Rough figures, taken from calculations and perturbed at random

approximate HSE06 gives the complex formed by a missing nitrogen atom and an oxygen-on-nitrogen antisite defect in Si₂N₂O (Cmc2₁) (remark: v_N can rearrange into a lower defect) an Eb (isolated defects minus complex) for O_N⁺¹ + v_N⁻¹ ⇌ (O_N-v_N)⁰ of 2.16 eV.

approximate HSE06 predicts that La on Hf's site next to interstitial H in monoclinic HfO2 (P21/c) has an E_CBM - E(0/-2) of 1.54 eV.